Properties predicted by machine learning (not calculations).

With ML-DFT-r2SCAN, we obtain for orthorhombic GeNb2N4 in Aea2, #41 an E_f of -0.73 eV atom⁻¹.